Estimates from a network trained on simulations for materials that may not exist

| formula | space group | theory | electron effective mass [m_e] |
|---|---|---|---|
| SrRuTaO6 | P312 | ML-r2SCAN | 8.2 |